According to ML-r2SCAN meta-GGA, Cu4HfO4 (Pcca) (remark: without LO-TO splitting) has a highest-frequency Γ mode without LO–TO splitting of 762 1/cm. According to ML-r2SCAN meta-GGA, Cu2Mo2Te5 (P21/c) has an estimated band-gap energy of 0.00 eV. According to ML-r²SCAN+rVV10, a neutral V_Ti center in Ti2IrSe6 (C2/m) (Ti-rich) has an E_form of 5.70 eV. According to ML-r2SCAN meta-GGA, an IrOs electrode on a-ZrO2 (remark: a learned potential made the glass; this method failed a lab check) has a metal gate effective work function of 4.63 eV.